monoclinic Al1 As1 Se3 [C2/m], antisite Se on the As sublattice (Se$_{As}$) / ML-r2SCAN+rVV10 with HSE06 band edges (remark: further charges may be stable) / (0/−1) charge transition level above the VBM 0.66 eV
orthorhombic O4 Sn1 Zn2 [Pnma], antisite Zn on the Sn sublattice (Zn$_{Sn}$) / ML-r2SCAN with HSE06 band edges (remark: further charges may be stable) / (0/−1) charge transition level above the VBM 1.31 eV
trigonal Bi2 Ca1 Mg2 [P$\bar{3}$m1], substitutional C impurity at the Bi site (C$_{Bi}$) / ML-r2SCAN+rVV10 with HSE06 band edges (remark: further charges may be stable) / (0/−1) charge transition level above the VBM 0.00 eV
orthorhombic In4 S1 Se3 [Pmn2$_{1}$], S vacancy (V$_{S}$) / ML-r2SCAN+rVV10 with HSE06 band edges (remark: further charges may be stable) / (0/−1) charge transition level above the VBM 1.17 eV
tetragonal Ag2 Mg1 S4 Sn1 [I$\bar{4}$], substitutional N impurity at the S site (N$_{S}$) / ML-DD-RSH-CAM (remark: further charges may be stable) / (0/−1) charge transition level above the VBM 1.26 eV
Mg11Bi7Mo2As7O44 [P-1], Mg on Bi's site / ML-HSE06 (remark: further charges may be stable) / (0/−1) charge transition level above the VBM 0.89 eV
monoclinic As3 Sb1 Si2 Zn2 [C2], substitutional In impurity at the Zn site (In$_{Zn}$) / ML-DD-RSH-CAM (remark: further charges may be stable) / (0/−1) charge transition level above the VBM 1.52 eV
hexagonal Ag1 P1 Sr1 [P$\bar{6}$2m], Sr vacancy (V$_{Sr}$) / ML-r2SCAN with HSE06 band edges (remark: further charges may be stable) / (0/−1) charge transition level above the VBM 0.00 eV
tetragonal Cd2 In1 Na1 Se4 [I$\bar{4}$2m], In vacancy (V$_{In}$) / ML-r2SCAN+rVV10 with HSE06 band edges (remark: further charges may be stable) / (0/−1) charge transition level above the VBM 1.07 eV
monoclinic Al2 Ga1 Sb3 [Cc], substitutional Cr impurity at the Ga site (Cr$_{Ga}$) / ML-HSE06 (remark: further charges may be stable) / (0/−1) charge transition level above the VBM 0.48 eV
Ba2B4Se13 [P21/c], I on Se's site / ML-r2SCAN with HSE06 band edges (remark: further charges may be stable) / (0/−1) charge transition level above the VBM 0.99 eV
rhombohedral Al4 As4 Cd1 Se1 [R3m], substitutional Li impurity at the Cd site (Li$_{Cd}$) / ML-DD-RSH-CAM (remark: further charges may be stable) / (0/−1) charge transition level above the VBM 0.35 eV
tetragonal Hf3 O8 Si1 [I$\bar{4}$2m], substitutional Br impurity at the O site (Br$_{O}$) / ML-r2SCAN with HSE06 band edges (remark: further charges may be stable) / (0/−1) charge transition level above the VBM 5.70 eV
orthorhombic Be1 O5 Ti2 [Pnma], Ti vacancy (V$_{Ti}$) / ML-r2SCAN with HSE06 band edges (remark: further charges may be stable) / (0/−1) charge transition level above the VBM 1.99 eV
monoclinic Ca2 Ge1 S4 [P2$_{1}$], substitutional N impurity at the S site (N$_{S}$) / ML-HSE06 (remark: further charges may be stable) / (0/−1) charge transition level above the VBM 0.92 eV
tetragonal Al1 O4 V1 [I$\bar{4}$], substitutional Si impurity at the vanadium site (Si$_{V}$) / ML-HSE06 (remark: further charges may be stable) / (0/−1) charge transition level above the VBM 1.47 eV